Surrogate-model predictions for possibly hypothetical materials (not calculations)

an ML model of a learned potential run on amorphous Al46Si47Ta7 oxide finished: density = 2.8 g/cm³
an ML model of a learned potential run on amorphous Sb27Ga22Te51 finished: density = 5.6 g/cm³
an ML model of a learned potential run on melt-quenched amorphous Sc-Al-O-N (cation ratio Sc:Al = 56:44, N/(N+O) = 0.2) finished: density = 3.5 g/cm³
an ML model of a learned potential run on melt-quenched amorphous Ga–Si–Te–S (57 at.% Ga, 12 at.% Si, 17 at.% Te and 14 at.% S) finished: density = 4.5 g/cm³
an ML model of a learned potential run on melt-quenched amorphous Ge–Si–S (38 at.% Ge, 12 at.% Si and 50 at.% S) finished: density = 3.0 g/cm³
an ML model of a learned potential run on melt-quenched amorphous Sc-Mg-O-N (cation ratio Sc:Mg = 66:34, N/(N+O) = 0.4) finished: density = 3.7 g/cm³
an ML model of a learned potential run on melt-quenched amorphous Sb–Se (14 at.% Sb and 86 at.% Se) finished: density = 4.5 g/cm³
an ML model of a learned potential run on melt-quenched amorphous Ge-Al-O-N (cation ratio Ge:Al = 58:42, N/(N+O) = 0.37) finished: density = 3.6 g/cm³
an ML model of a learned potential run on melt-quenched amorphous Si–Te–Se (20 at.% Si, 46 at.% Te and 34 at.% Se) finished: density = 4.3 g/cm³
an ML model of a learned potential run on amorphous Si81Y16Ta3 oxynitride with 8% N finished: density = 2.9 g/cm³
an ML model of a learned potential run on amorphous Si51Mg49 oxide finished: density = 2.6 g/cm³
an ML model of a learned potential run on amorphous Si77La16Ti7 oxynitride with 8% N finished: density = 3.0 g/cm³
an ML model of a learned potential run on melt-quenched amorphous Ga–Ge–As–Te–S (11 at.% Ga, 22 at.% Ge, 8 at.% As, 17 at.% Te and 42 at.% S) finished: density = 3.9 g/cm³
an ML model of a learned potential run on melt-quenched amorphous Ge–Si–Sb–Se (12 at.% Ge, 20 at.% Si, 5 at.% Sb and 63 at.% Se) finished: density = 3.7 g/cm³
an ML model of a learned potential run on melt-quenched amorphous Si–As–Te–S (6 at.% Si, 22 at.% As, 20 at.% Te and 52 at.% S) finished: density = 3.4 g/cm³
an ML model of a learned potential run on melt-quenched amorphous Ge–Si–Se (31 at.% Ge, 17 at.% Si and 52 at.% Se) finished: density = 4.0 g/cm³
an ML model of a learned potential run on melt-quenched amorphous Si-Ti-O-N (cation ratio Si:Ti = 62:38, N/(N+O) = 0.4) finished: density = 3.2 g/cm³
an ML model of a learned potential run on melt-quenched amorphous Ge–Se–S (17 at.% Ge, 15 at.% Se and 68 at.% S) finished: density = 2.5 g/cm³
an ML model of a learned potential run on amorphous As16Si25Se59 finished: density = 3.3 g/cm³
an ML model of a learned potential run on amorphous Ta66Mg25Te9 oxide finished: density = 6.1 g/cm³
an ML model of a learned potential run on melt-quenched amorphous Si-Sr-Sc-O-N (cation ratio Si:Sr:Sc = 61:29:10, N/(N+O) = 0.12) finished: density = 3.2 g/cm³
an ML model of a learned potential run on amorphous Al62Si24Y14 oxide finished: density = 3.1 g/cm³
an ML model of a learned potential run on melt-quenched amorphous Ga–Ge–Si–Se (12 at.% Ga, 23 at.% Ge, 6 at.% Si and 59 at.% Se) finished: density = 4.4 g/cm³
an ML model of a learned potential run on amorphous Sb19Si6Se58S17 finished: density = 4.2 g/cm³
an ML model of a learned potential run on melt-quenched amorphous Ga–As–Sb (10 at.% Ga, 12 at.% As and 78 at.% Sb) finished: density = 5.7 g/cm³
an ML model of a learned potential run on melt-quenched amorphous MgLaTiOx (Mg:La:Ti = 52:28:20) finished: density = 4.5 g/cm³
an ML model of a learned potential run on melt-quenched amorphous As–Te–Se (19 at.% As, 67 at.% Te and 14 at.% Se) finished: density = 5.4 g/cm³
an ML model of a learned potential run on melt-quenched amorphous Al-Si-Ti-O-N (cation ratio Al:Si:Ti = 56:34:10, N/(N+O) = 0.07) finished: density = 2.7 g/cm³
an ML model of a learned potential run on melt-quenched amorphous Si-La-O-N (cation ratio Si:La = 92:8, N/(N+O) = 0.15) finished: density = 2.7 g/cm³
an ML model of a learned potential run on melt-quenched amorphous Ge–As–Se–S (39 at.% Ge, 25 at.% As, 23 at.% Se and 13 at.% S) finished: density = 4.4 g/cm³
an ML model of a learned potential run on amorphous B76La24 oxynitride with 22% N finished: density = 3.8 g/cm³
an ML model of a learned potential run on amorphous Si88Be12 oxynitride with 19% N finished: density = 2.4 g/cm³